# Output of a DFT surrogate for real and hypothetical materials (not calculations)

compound & space group & theory & electronic band gap at the r2SCAN+SOC level [eV] \\
\hline
K2LiZnCl5 & Cmc21 & ML-r2SCAN with spin–orbit coupling & 4.98 \\
ScGaCS & P222 & ML-r2SCAN with spin–orbit coupling & 1.18 \\
monoclinic Ca1 Mg1 Te2 & No. 15 & ML-r2SCAN with spin–orbit coupling & 1.95 \\
Y(OH)O & Pnma & ML-r2SCAN with spin–orbit coupling & 5.09 \\
triclinic Al3 Br12 In1 Mg4 O4 & No. 2 & ML-r2SCAN with spin–orbit coupling & 3.09 \\
C7H14BiNO2As2 & P21 & ML-r2SCAN with spin–orbit coupling & 2.75 \\
orthorhombic H4 Mg1 Rb2 & No. 62 & ML-r2SCAN with spin–orbit coupling & 4.62 \\
Na2RaS2 & R-3m & ML-r2SCAN with spin–orbit coupling & 3.01 \\
tetragonal F7 Ge1 Rb3 & No. 127 & ML-r2SCAN with spin–orbit coupling & 5.53 \\
orthorhombic Be1 Ge1 Li2 O4 & No. 20 & ML-r2SCAN with spin–orbit coupling & 5.23 \\
monoclinic NaYP2O7 (sodium yttrium diphosphate) & No. 4 & ML-r2SCAN with spin–orbit coupling & 6.08 \\
trigonal Cs1 In1 Mo2 O8 & No. 164 & ML-r2SCAN with spin–orbit coupling & 4.65 \\
monoclinic O6 Ra1 Ta2 & No. 5 & ML-r2SCAN with spin–orbit coupling & 3.57 \\
tetragonal Ba1 Ga2 Mg2 N4 & No. 83 & ML-r2SCAN with spin–orbit coupling & 2.31 \\
cubic Ba1 Hf1 Se3 & No. 221 & ML-r2SCAN with spin–orbit coupling & 0.41 \\
triclinic C4H6N2O7SCa & No. 2 & ML-r2SCAN with spin–orbit coupling & 3.40 \\
orthorhombic K1 N2 Nb1 & No. 61 & ML-r2SCAN with spin–orbit coupling & 2.44 \\
Li3Ag3PbBr3F4 & Pmn21 & ML-r2SCAN with spin–orbit coupling & 0.90 \\
Y2(TiN2)3 & C2/m & ML-r2SCAN with spin–orbit coupling & 0.41 \\
monoclinic Ba1 Cd1 Te2 & No. 8 & ML-r2SCAN with spin–orbit coupling & 1.43 \\
triclinic C12H16I4N2O6Hf & No. 2 & ML-r2SCAN with spin–orbit coupling & 2.37 \\
orthorhombic Au1 Mg1 Se7 Y3 & No. 25 & ML-r2SCAN with spin–orbit coupling & 0.37 \\
trigonal At1 Sb1 Te1 & No. 156 & ML-r2SCAN with spin–orbit coupling & 0.25 \\
monoclinic Cl6 Pb1 Sn2 & No. 12 & ML-r2SCAN with spin–orbit coupling & 2.82 \\
triclinic Na2 O5 Se2 & No. 1 & ML-r2SCAN with spin–orbit coupling & 3.90 \\
monoclinic C8H15Cu3HgN2 & No. 9 & ML-r2SCAN with spin–orbit coupling & 2.07 \\
monoclinic Mo1 O9 Sc2 Sr3 & No. 12 & ML-r2SCAN with spin–orbit coupling & 2.15 \\
ScNb3(AsO4)6 & R3 & ML-r2SCAN with spin–orbit coupling & 3.69 \\
rhombohedral Mo1 O12 Rh6 & No. 148 & ML-r2SCAN with spin–orbit coupling & 0.33 \\
monoclinic C7H4HgN4O3 & No. 14 & ML-r2SCAN with spin–orbit coupling & 2.77 \\
monoclinic Cs2 O2 Se2 U1 & No. 12 & ML-r2SCAN with spin–orbit coupling & 1.19 \\
BaBiScO4 & P21/m & ML-r2SCAN with spin–orbit coupling & 2.87 \\